Rough figures, taken from calculations and perturbed at random.

Approximate r2SCAN puts the E_rel of an interstitial in the In0.5Al0.5As interior vs. the main interface site for F as an interstitial at the interface of In0.5Al0.5As on InP(001) (1.43×10¹⁴ per cm²) at -0.02 eV.
The approximate HSE06 number for the energy change on moving from the main interface site to an interstitial site in the interface of the In0.5Al0.5As/InP(001) heterojunction with an interfacial Cu interstitial (1.43×10¹⁴/cm²) is -0.02 eV.
Modelling substitutional Al on Ge or Si sites at the Ge/Si0.25Ge0.75(001) interface (1.59×10¹⁴/cm²) (remark: the alloy is an ordered stand-in) with approximate HSE06, one finds that the substitutional impurity energy in the first atomic plane of germanium, referenced to the principal interfacial site is about 0.00 eV.
For Mg replacing Ge or Si at the interface between Si0.75Ge0.25 and the Si(110) substrate (1.19×10¹⁴/cm²) (remark: another sort of site lies lower; the alloy is an ordered stand-in), approximate r2SCAN gives the substitutional impurity energy in the first atomic plane of silicon, referenced to the principal interfacial site as -0.05 eV.
The approximate r2SCAN data give the E_rel (P site, In0.5Ga0.5P atomic layer 2, main interface site = 0) for O in place of As or P at the interface of In0.5Ga0.5P on GaAs(001) (1.56×10¹⁴ per cm²) as -0.03 eV.
If approximate r2SCAN is used for tin substituted for aluminum or indium at the interface between In0.5Al0.5As and the InP(001) substrate (1.43×10¹⁴/cm²), the resulting E(In site, bulk InP) − E(main interface site) is 0.10 eV.
Going by approximate r2SCAN, the ΔE vs. main interface site (Si site, atomic layer 5 of Si) for As replacing Ge or Si at the interface between Si0.5Ge0.5 and the Si(110) substrate (1.19×10¹⁴/cm²) (remark: the alloy is an ordered stand-in) should be 0.0 eV.
Here the E(Al site, bulk AlAs) − E(main interface site) for indium substituted for aluminum or gallium at the interface between AlAs and the GaAs(001) substrate (1.56×10¹⁴/cm²) is given by approximate r2SCAN as about -0.02 eV.
For substitutional As on Ge or Si sites at the Si0.5Ge0.5/Ge(001) interface (1.55×10¹⁴/cm²) (remark: the alloy is an ordered stand-in), the total energy with the impurity replacing Ge in the interior of Ge minus that with it at the main interface site expected from approximate r2SCAN is about 0.17 eV.
When the Ge/Si(001) heterostructure with an interfacial Ge or Si atom replaced by C (1.69×10¹⁴/cm²) is treated with approximate r2SCAN, the energy at the substitutional site in the third Si atomic layer relative to the main interface site is about 0.0 eV.
Going by approximate r2SCAN, the relative energy E_rel at the gallium site in the 4th atomic plane of In0.5Ga0.5As (main interface site as reference) for substitutional Mn on the Al, Ga or In site at the In0.5Al0.5As/In0.5Ga0.5As(001) heterointerface (1.44×10¹⁴/cm²) should be about 0.0 eV.
For P in place of Ge at the interface of GaAs on Ge(110) (1.46×10¹⁴ per cm²), the approximate r2SCAN total energy with the impurity replacing Ge in the interior of Ge minus that with it at the main interface site is about 0.10 eV.
The approximate r2SCAN functional places the E_rel (Ga site, GaAs atomic layer 2, main interface site = 0) for Si in place of Al or Ga at the interface of Al0.5Ga0.5As on GaAs(001) (1.56×10¹⁴ per cm²) at 0.03 eV.
The approximate HSE06 number for the energy at the substitutional site in the second Ge atomic layer relative to the main interface site of Te substituting for Ge at the interface between GaAs and the Ge(001) substrate (1.55×10¹⁴/cm²) is about 0.0 eV.
For the E(Si site, bulk Si0.25Ge0.75) − E(main interface site) of substitutional Sb on Ge or Si sites at the Ge/Si0.25Ge0.75(001) interface (1.59×10¹⁴/cm²) (remark: the alloy is an ordered stand-in), approximate r2SCAN yields 0.0 eV.
